compound & space group & functional & remark & estimated band gap [eV] \\
\hline
TeS & P3121 & ML-HSE06 with spin-orbit coupling & - & 1.27 \\
hexagonal Ga$_{3}$Mo$_{2}$S$_{7}$ & P$\bar{6}$ & ML-DFT-HSE06 & - & 1.89 \\
tetragonal Ge$_{3}$NaP$_{4}$RbS$_{4}$Zn$_{3}$ & P$\bar{4}$ & ML-DFT-HSE06 & - & 2.18 \\
orthorhombic Bi$_{3}$Cl$_{2}$LiO$_{4}$ & Amm2 & ML-DFT-HSE06 & - & 3.51 \\
monoclinic C$_{4}$H$_{6}$NiS$_{6}$ & P2$_{1}$/c & ML-DFT-HSE06 & - & 1.62 \\
Sn5IrTe12 & Cm & ML-DFT-HSE06 & - & 0.00 \\
monoclinic AgAs$_{2}$Ge$_{2}$LiO$_{10}$ & P2 & ML-DFT-HSE06 & - & 2.96 \\
tetragonal Ag$_{8}$Cd$_{4}$S$_{16}$Si$_{3}$Sn & I$\bar{4}$m2 & ML-DFT-HSE06 & - & 1.79 \\
triclinic Al$_{2}$Cs$_{2}$OS$_{3}$ & P$\bar{1}$ & ML-DD-r2SCANH with spin-orbit coupling & - & 6.15 \\
PrMnTl3V3O16 & P21/c & ML-DFT-HSE06 & 4f levels left out & 2.10 \\
NaTcO4 & R3 & ML-DFT-HSE06 & - & 4.80 \\
triclinic Br$_{12}$Cs$_{4}$InSb & P1 & ML-DFT-HSE06 & - & 1.42 \\